Machine-learning estimates for materials that may not exist (not first-principles results).

compound & functional & interface dipole [eV] \\
\hline
Pnma Ni$_{2}$Si(100) on F$\bar{4}$3m GaAs(111)B & ML-r²SCAN+rVV10 & -0.5 \\
P6$_{3}$/mmc Ti$_{2}$AlC(0001) on Fm$\bar{3}$m KCl(100), coincidence cell 3 & ML-r²SCAN+rVV10 & 3.5 \\